Estimates, from a fitted model

Columns: ML-estimated thermal conductivity k [W/(m K)]; ML-estimated bulk modulus B [GPa]; ML-estimated elastic modulus [GPa]; ML-estimated indentation hardness [gigapascals]
CrSiSe3 1.96 42 55 3.04
K4Na3GaTc2Cl18 0.78 16 19 1.00
Li2Rb5S8Sb3 0.63 17 22 0.97
Al0.9B0.1Sb 11.5 61 79 4.27
Eu0.87Ba0.13O 1.79 100 130 5.4
RbNi3P 17.2 59 76 4.45
SmSbTe0.96Se0.04 8.9 65 90 2.40
Gd2I5 0.69 19 25 0.98
NbMgSn 10.2 90 130 3.87
Pr2SnO5 2.93 140 150 7.4
Ba4YbIn3O10 [Cm, No. 8] 2.09 100 120 6.6
Be2TeO5 10.2 160 260 10.7
SiCu2 71 130 140 6.3
KEuS2O8 3.21 50 65 3.88
LaCuBiO 2.40 78 77 3.07
AuSnAsS4 [Pnnm, No. 58] 1.03 23 35 1.03
Zn2Ge [Fm-3m, No. 225] 25.8 72 90 3.66
As2CuTe2O10 2.33 55 80 4.68
K3BO3 1.54 39 36 2.01
Fe3Ag3Mo2Se3S7 1.11 32 41 2.13
KPOs 9.6 39 58 4.11
KCoCl4 1.18 16 18 0.86
Lu0.01Zr1.11Ir0.98Sb0.9 [F-43m] 8.0 160 180 7.8
Sr3CaCd8Sb8 1.25 42 49 1.59
AlV4Se8 2.02 90 90 4.19
TiKO3 4.48 100 130 5.3
MgBi2 13.6 38 35 1.00
Mg0.68Co0.32Te 1.79 38 42 1.69
MgH7C2AsO8 1.48 29 38 1.85
BaIn2SiS6 0.77 38 51 3.54
Y5Si0.5Sb2.5 1.64 69 100 4.56
Te2PbS6 0.86 23 33 1.01